To the reader: each result here is what a machine-learned model estimates the named functional would give, not a calculation or measurement. Some random noise has been added.

ML-predicted r2SCAN+rVV10 puts the interfacial work of separation (both surfaces relaxed, impurity retained by the one that binds it more strongly) for Rh(001) deposited over Mg at 0.17 monolayer coverage on MoN(10-11) (δ-MoN structure) (remark: this method has passed no lab check, and failed one on pairs that react) at 3.8 J/m2.
Note that the ML-predicted r2SCAN relaxed work of adhesion for Os(0001)/W-ended WC(0001) (tungsten carbide structure) with 6.8 atoms/nm² of O between film and substrate (remark: not checked against measurements) is about 1.9 J/m2.
System: the interface between TiN(001) and LaPO4(010) (monazite structure) containing Cl at a dose of 1.0e15 cm^-2 (remark: not checked against measurements); functional: ML-predicted r2SCAN; relaxed adhesion energy (work per area to split the interface, minimized over which surface keeps the impurity): 0.06 J/m².
According to ML-predicted r2SCAN+rVV10, the relaxed work of adhesion for a film of Pd(111) on C-ended WC(0001) (tungsten carbide structure) with 1.3e15 C atoms per square centimetre at the interface (remark: this method has passed no lab check, and failed one on pairs that react) equals 3.14 J/m2.
Method: ML-predicted r2SCAN; property: work of separation (relaxed separated slabs minus the joined interface, per unit area, with the impurity on its preferred side); structure: an interface holding H at 3/4 monolayer coverage between RuAl(110) and WB(112) (α-MoB structure) (remark: not checked against measurements); value: about 2.03 J/m2.
ML-predicted r2SCAN puts the work of adhesion (energy per area to part the interface into relaxed surfaces, leaving the impurity where the energy is lower) for CuZn(110) bonded to CuAl2-type Ni2B(101) with Cl impurities at 1.3e15 cm⁻² in between (remark: not checked against measurements) at 1.39 J/m2.
If ML-predicted r2SCAN+rVV10 is used for orthorhombic perovskite-type LaScO3(100) covered first with 10.9 P atoms per square nanometre and then with NiAl(110) (remark: this method failed a lab check: a work of adhesion's change between two substrates), the resulting work of separation is 1.0 J/m2.
Here the relaxed work of separation for Ag(111) on Ca-ended orthorhombic perovskite-type CaTiO3(010) with 6.9e14 S atoms per square centimetre where the two meet (remark: not checked against measurements) is given by ML-predicted r2SCAN as 0.5 J/m².
For the relaxed interfacial work of separation for La(111) on W-ended tungsten carbide-type WC(0001) with 1.14 ML of F where the two meet (remark: not checked against measurements), the ML-predicted r2SCAN value is 1.94 J/m².
For an overlayer of Mg(0001) on MgO(001) (rock salt structure) with an amount of B equivalent to 0.67 ML at the buried interface (remark: not checked against measurements), the work of separation expected from ML-predicted r2SCAN is 0.3 J/m².
